# Predictions of a model fitted to DFT for real and hypothetical materials

When a rhombohedral Rb$_2$LaSb$_4$O$_{12}$F(0001) slab (space group R$\bar{3}$, No. 148) is calculated with ML-r²SCAN+rVV10, the valence band maximum below the vacuum level is 5.53 eV. We ran ML-r2SCAN meta-GGA on a monoclinic RaW$_3$O$_{10}$(100) slab (space group P2$_1$/c, No. 14) and found that its valence band maximum below the vacuum level is 7.46 eV. When an orthorhombic Mg$_3$Ti$_4$Si$_6$B$_{10}$Pb$_2$O$_{40}$(110) slab (space group Pmm2, No. 25) is calculated with ML-r2SCAN meta-GGA, the valence band maximum below the vacuum level is 6.88 eV. When the (11-20) surface of TbCu3S3 (space group R-3) is calculated with ML-r2SCAN meta-GGA (remark: 4f levels left out), the valence band maximum below the vacuum level is 4.60 eV. We ran ML-r2SCAN meta-GGA on the (110) surface of monoclinic SrSiO$_3$ (strontium metasilicate) (space group C2/c, No. 15) and found that its valence band maximum below the vacuum level is 5.77 eV. We ran ML-r2SCAN meta-GGA on the (001) surface of orthorhombic Bi$_2$CuO$_4$ (bismuth cuprate) (space group Cmce, No. 64) and found that its valence band maximum below the vacuum level is 4.83 eV. When a trigonal KPa$_3$O$_2$N$_4$(0001) slab (space group P$\bar{3}$m1, No. 164) is calculated with ML-r²SCAN+rVV10, the valence band maximum below the vacuum level is 1.34 eV. When the (001) surface of monoclinic AgI (silver monoiodide) (space group C2/c, No. 15) is calculated with ML-r²SCAN+rVV10, the valence band maximum below the vacuum level is 5.86 eV. When the (100) surface of ZnHg2Se3 (space group Cmc21) is calculated with ML-r2SCAN meta-GGA, the valence band maximum below the vacuum level is 5.68 eV. We ran ML-r2SCAN meta-GGA on the (10$\bar{1}$0) surface of hexagonal LiI (lithium iodide) (space group P6$_3$mc, No. 186) and found that its valence band maximum below the vacuum level is 6.89 eV. We ran ML-r2SCAN meta-GGA on a monoclinic Ti$_3$SiO$_8$(001) slab (space group P2$_1$/c, No. 14) and found that its valence band maximum below the vacuum level is 7.93 eV. We ran ML-r2SCAN meta-GGA on a monoclinic Hf$_3$O$_3$N$_2$(010) slab (space group C2, No. 5) and found that its valence band maximum below the vacuum level is 5.23 eV. We ran ML-r²SCAN+rVV10 on the (301) surface of C16H18S2 (space group P-1) and found that its valence band maximum below the vacuum level is 4.90 eV. We ran ML-DFT (PBEsol) on the (110) surface of cubic CaMoO$_4$ (calcium molybdenum oxide) (space group F$\bar{4}$3m, No. 216) and found that its valence band maximum below the vacuum level is 7.39 eV. We ran ML-r2SCAN meta-GGA on the (111) surface of LiB2H7 (space group C2) and found that its valence band maximum below the vacuum level is 7.78 eV. We ran ML-r2SCAN meta-GGA on a monoclinic La$_2$MgPtO$_6$(011) slab (space group P2$_1$/c, No. 14) and found that its valence band maximum below the vacuum level is 3.79 eV. We ran ML-r²SCAN+rVV10 on a monoclinic K$_2$B$_4$S$_7$(110) slab (space group C2/c, No. 15) and found that its valence band maximum below the vacuum level is 5.17 eV. We ran ML-r2SCAN meta-GGA on a tetragonal AgIn$_3$P$_2$S$_2$(001) slab (space group P$\bar{4}$m2, No. 115) and found that its valence band maximum below the vacuum level is 5.92 eV. We ran ML-r²SCAN+rVV10 on the (111) surface of ZnHgSeCl2 (space group Fmmm) and found that its valence band maximum below the vacuum level is 6.64 eV. When a trigonal Bi$_2$Sr$_2$Te$_5$(0001) slab (space group P$\bar{3}$m1, No. 164) is calculated with ML-r²SCAN+rVV10, the valence band maximum below the vacuum level is 5.87 eV. We ran ML-r²SCAN+U on the (10-1) surface of Li3Cu4SbO8 (space group C2/m) and found that its valence band maximum below the vacuum level is 5.40 eV. We ran ML-r²SCAN+U on a monoclinic Li$_2$RuMnO$_4$(001) slab (space group P2/c, No. 13) and found that its valence band maximum below the vacuum level is 2.79 eV. When an orthorhombic Cu$_2$SiSeO$_2$(100) slab (space group Imm2, No. 44) is calculated with ML-r2SCAN meta-GGA, the valence band maximum below the vacuum level is 5.18 eV. We ran ML-r2SCAN meta-GGA on a trigonal TlGa$_2$F$_9$(21$\bar{3}$1) slab (space group P321, No. 150) and found that its valence band maximum below the vacuum level is 9.59 eV. We ran ML-r²SCAN+rVV10 on the (100) surface of Sr4P2O (space group I-42d) and found that its valence band maximum below the vacuum level is 2.95 eV. When a tetragonal CaTiN$_2$(001) slab (space group P4/nmm, No. 129) is calculated with ML-r2SCAN meta-GGA, the valence band maximum below the vacuum level is 3.17 eV. When a monoclinic Cs$_4$Fe$_2$O$_5$(100) slab (space group P2$_1$/c, No. 14) is calculated with ML-r2SCAN meta-GGA, the valence band maximum below the vacuum level is 2.28 eV. We ran ML-r²SCAN+rVV10 on an orthorhombic Rb$_3$BSe$_3$(100) slab (space group Cmce, No. 64) and found that its valence band maximum below the vacuum level is 3.78 eV. We ran ML-r2SCAN meta-GGA on a cubic Mg$_3$ZnSe$_4$(100) slab (space group P$\bar{4}$3m, No. 215) and found that its valence band maximum below the vacuum level is 6.12 eV. We ran ML-r²SCAN+rVV10 on a rhombohedral RhCuP$_2$Te$_6$(0001) slab (space group R$\bar{3}$, No. 148) and found that its valence band maximum below the vacuum level is 5.11 eV. We ran ML-r²SCAN+rVV10 on a trigonal Y$_4$O$_4$NBr(0001) slab (space group P$\bar{3}$m1, No. 164) and found that its valence band maximum below the vacuum level is 6.02 eV. We ran ML-r2SCAN meta-GGA on the (114) surface of Cs2P2O6 (space group Immm) and found that its valence band maximum below the vacuum level is 6.14 eV.